# Values estimated by a neural network for real and hypothetical materials

[ML-r2SCAN+rVV10 with HSE06 band edges] Pb(111) in contact with PbO(001): electron barrier = 0.85 eV
[ML-HSE06] VPSe₂O₁₀ (Cc): electronic permittivity = 3.42
[ML-r2SCAN+rVV10] a-Hf₀.₇₂Ti₀.₁₇Ta₀.₁₁O₂.₀₅₅ (remark: a learned potential made the glass): formation energy = -3.58 eV/atom
[ML-r2SCAN with HSE06 band edges] YCuSe₂ (C2/m), Br-on-Se substitution (remark: further charges may be stable): transition level above valence band (0/-1) = 2.07 eV